Estimated by a model fitted to DFT

- zinc-blende ZnS, nearest-neighbor pair of interstitial nitrogen and a vacancy on the zinc site: ML-estimated HSE06 (remark: shallow levels aren't counted) 0/-1 ionization level above the VBM 1.42 eV
- cubic BAs, Ag in place of one B atom next to a Be atom at an interstitial site: ML-estimated HSE06 (remark: shallow levels aren't counted) (-1/-2) level measured from the valence band maximum 1.4 eV
- diamond cubic Si (Fd-3m), nearest-neighbor pair of an extra, interstitial Ni atom and substitutional Au on the Si sublattice: ML-predicted HSE06 (remark: shallow levels aren't counted) position of the +1/0 level above the VBM 0.2 eV
- theta-Al2O3, nearest-neighbor pair of oxygen on the aluminum site and substitutional niobium on the aluminum sublattice: estimated HSE06 stabilization energy of the pair in Nb_Al(+2) + O_Al(+1) → Nb_Al–O_Al(+3) -0.38 eV
- rutile TiO2 (P42/mnm), nearest-neighbour pair of Fe on the Ti sublattice and the S-on-O substitution: surrogate HSE06 binding energy (positive if they attract) (Fe_Ti(0) + S_O(+6) → Fe_Ti–S_O(+6)) 0.62 eV
- alpha-quartz silica (P3$_{2}$21), vanadium interstitial defect adjacent to a Mg substitutional on Si: ML-predicted hybrid DFT (HSE06) (remark: shallow levels aren't counted) (0/+1) donor level above the valence band 3.41 eV
- ferroelectric orthorhombic HfO2, La on Hf's site next to interstitial Cr: surrogate HSE06 binding energy with the Fermi level at mid-gap 0.66 eV
- InP, interstitial Cr atoms in charge state +3, zinc-blende: ML-r2SCAN migration enthalpy 1.51 eV
- 3C-SiC, S on C's site next to W on Si's site: ML-predicted HSE06 (remark: shallow levels aren't counted) +3/+2 charge-state transition energy above the VBM 0.41 eV
- diamond, Ge on the C sublattice immediately neighbouring the Mn_C substitutional defect: ML-predicted HSE06 (remark: shallow levels aren't counted) position of the +3/+2 level above the VBM 0.06 eV
- tetragonal ZrO2, Au_int in charge state +3: ML-estimated r2SCAN rate-limiting migration barrier 2.27 eV
- ZB GaAs, B substituting for Ga paired with Ti in place of one Ga atom: ML-estimated HSE06 (remark: shallow levels aren't counted) +1/0 ionization level above the VBM 0.61 eV
- zinc-blende ZnSe (F-43m), complex of the W_Zn substitutional defect and a single Sn atom replacing Zn at nearest-neighbour separation: ML-estimated HSE06 fixed-charge binding energy for Sn_Zn(+2) + W_Zn(+1) → Sn_Zn–W_Zn(+3) -0.5 eV
- wurtzite AlN (P63mc), Mn_Al-N_i complex: ML-HSE06 (remark: shallow levels aren't counted) thermodynamic +1/0 level above the valence band 1.63 eV
- ZnTe, Mo(i)(+3), zinc-blende: ML-estimated r2SCAN migration barrier 1.39 eV
- wurtzite BeO, S on O moving with a neighbouring V_O in the +2 charge state: surrogate r2SCAN kinetic barrier to long-range diffusion 2.57 eV
- rutile GeO2 (P42/mnm), Ba in place of one Ge atom paired with an extra, interstitial N atom: surrogate HSE06 fixed-charge binding energy (q = -1) 1.67 eV
- InGaZnO4 (P2/m), Na occupying one Zn site and substitutional Ba on the Ga site on neighbouring sites, an ordered alloy: estimated HSE06 (remark: shallow levels aren't counted) transition level above valence band (-1/-2) 1.55 eV
- MgO (Fm-3m), complex of substitutional sulfur on the oxygen sublattice and tin at a magnesium site: ML-HSE06 binding energy (positive if they attract) (S_O(0) + Sn_Mg(0) → S_O–Sn_Mg(0)) 0.45 eV
- tetragonal SrTiO3, N on O's site next to Sn on Ti's site: surrogate HSE06 stabilization energy of the pair in N_O(-1) + Sn_Ti(0) → N_O–Sn_Ti(-1) -0.06 eV
- wurtzite ZnO (P63mc), Hf on Zn's site next to Re on Zn's site: ML-predicted HSE06 (remark: shallow levels aren't counted) ε(+4/+3) measured down from the conduction band edge 1.42 eV
- zinc-blende GaSb, nearest-neighbor pair of interstitial Mn and a K interstitial: ML-predicted HSE06 neutral complex dissociation energy 0.21 eV
- beta-Ga2O3, nearest-neighbor pair of interstitial K and a S atom occupying an O site: surrogate HSE06 (remark: shallow levels aren't counted) transition level for +5/+3 relative to the VBM 0.87 eV
- beta-Si3N4, one B atom in place of a host Si atom adjacent to Zr on the Si sublattice: ML-HSE06 binding energy for B_Si(0) + Zr_Si(0) → B_Si–Zr_Si(0) 0.45 eV
- diamond-cubic Ge (Fd-3m), nearest-neighbor pair of a nickel atom at an interstitial site and tellurium substituting for germanium: ML-estimated HSE06 binding energy of the neutral pair -0.01 eV
- zinc-blende SiGe, 1NN complex of Al substituting for Si with the Sn_Ge substitutional defect, an ordered alloy: ML-predicted HSE06 binding energy at E_F = the conduction band's bottom -0.05 eV
- hexagonal GaN, Na on Ga's site next to Y on Ga's site: surrogate HSE06 defect-pair binding energy for Na_Ga(-2) + Y_Ga(0) → Na_Ga–Y_Ga(-2) 0 eV
- bulk 2H-WS2, Y in place of one W atom paired with an extra, interstitial C atom: ML-predicted HSE06 binding energy with the Fermi level at the conduction band's bottom 0.84 eV
- bixbyite In2O3, interstitial C next to interstitial F: surrogate HSE06 pair binding energy (C_i(+3) + F_i(-1) → C_i–F_i(+2)) 1.41 eV
- litharge-type SnO, Zr on the Sn sublattice paired with one K atom in place of a host Sn atom at nearest-neighbour distance: ML-predicted HSE06 (remark: shallow levels aren't counted) transition level for 0/-1 relative to the VBM 0.14 eV
- LaAlO3, I atom at an interstitial site in charge state -1, rhombohedral: ML-HSE06 activation energy for migration 1.25 eV
- HfZrO4 (Pc), nearest-neighbour configuration of Li substituting for Hf and F occupying one O site, an ordered alloy: ML-HSE06 (remark: shallow levels aren't counted) thermodynamic 0/-2 level above the valence band 1.43 eV